Machine-learning estimates, not calculations

Compound; Theory; Remark; Result
RuB2 (001) [Pmmn]/Co (10-11) [P6_3/mmc] interface; estimated r²SCAN+rVV10; -; interface separation energy 3.5 J/m^2
Pd2Si (10-10) [P-62m]/CaSO4 (001) [Cmcm] interface; estimated r²SCAN+rVV10; this method failed a lab check: work of separation; interface separation energy 0.4 J/m^2
K (110) [Im-3m]/CoAsS (010) [Pca2_1] interface; estimated r²SCAN+rVV10; this method failed a lab check: work of separation; interface separation energy 1 J/m^2
Cu (110) [Fm-3m]/CdZnTe2 (100) [P-4m2] [zincblende (110)] interface; estimated r²SCAN+rVV10; this method failed a lab check: work of separation; interface separation energy 1.6 J/m^2
LuRh2 (110) [Fd-3m]/Cs2PtCl6 (110) [Fm-3m] interface; estimated r²SCAN+rVV10; this method failed a lab check: work of separation; interface separation energy 1.8 J/m^2
CoGe (001) [C2/m]/Ni2B (211) [I4/mcm] interface; estimated r²SCAN+rVV10; -; interface separation energy 3.6 J/m^2
NdB6 (111) [Pm-3m]/BaNbO3 (100) [Pm-3m] interface; estimated r²SCAN+rVV10; -; interface separation energy 1.5 J/m^2
Rb2S3 (010) [Cmc2_1]/Bi2TeO6 (010) [Cmce] interface; estimated r²SCAN+rVV10; -; interface separation energy 0.8 J/m^2
Pmn21 Te2SO7(010) on P42/mnm TiO2(100); estimated r²SCAN+rVV10; -; interface separation energy 0.3 J/m^2
Hf2Si (001) [I4/mcm]/TiC (100) [Fm-3m] interface; estimated r²SCAN+rVV10; -; interface separation energy 3.5 J/m^2
NiMnSb (110) [F-43m]/CdS (11-20) [P6_3mc] interface; estimated r²SCAN+rVV10; this method failed a lab check: work of separation; interface separation energy 0.9 J/m^2
Pd4Se (100) [P-42_1c]/PdHg (101) [P4/mmm] interface; estimated r²SCAN+rVV10; -; interface separation energy 2.7 J/m^2
Zn(0001) on TiSi2(010) (C49 structure); estimated r²SCAN+rVV10; this method has passed no lab check, and failed one on pairs that react; work of interfacial separation per unit area 1.7 J/m^2
Fm-3m Ag(100) on P63/mmc Al5C3N(0001); estimated r²SCAN+rVV10; this method failed a lab check: work of separation; interface separation energy 1.3 J/m^2
MoTe2 (001) [P2_1/m]/Nb3Pt (111) [Pm-3n] interface; estimated r²SCAN+rVV10; -; interface separation energy 2.4 J/m^2
Cu (100) [Fm-3m]/FeAl6 (001) [Cmcm] interface; estimated r²SCAN+rVV10; -; interface separation energy 2.9 J/m^2
Fm-3m Pd(100) on Pnma LaLuO3(100); estimated r²SCAN+rVV10; this method failed a lab check: work of separation; interface separation energy 1.7 J/m^2
Ti2GaN (0001) [P6_3/mmc]/RbHoS2 (0001) [R-3m] interface; estimated r²SCAN+rVV10; this method failed a lab check: work of separation; interface separation energy 0.4 J/m^2
P63/mmc NbSe2(0001) on I4/mcm V5Si3(101); estimated r²SCAN+rVV10; -; interface separation energy 2.2 J/m^2
Mg (0001)/Zr-ended orthorhombic perovskite-structured CaZrO3 (010); estimated r²SCAN+rVV10; this method failed a lab check: a work of adhesion's change between two substrates; work of interfacial separation per unit area 1 J/m^2
HfGe2 (010) [Cmcm]/Sc2S3 (001) [Fddd] interface; estimated r²SCAN+rVV10; this method failed a lab check: work of separation; interface separation energy 1.2 J/m^2
YB12 (110) [Fm-3m]/Ca (100) [Fm-3m] interface; estimated r²SCAN+rVV10; -; interface separation energy 2.6 J/m^2
Mo (111) [Im-3m]/VRh3 (100) [Pm-3m] interface; estimated r²SCAN+rVV10; -; interface separation energy 5 J/m^2
Ru7B3 (0001) [P6_3mc]/Li (111) [Im-3m] interface; estimated r²SCAN+rVV10; -; interface separation energy 3.3 J/m^2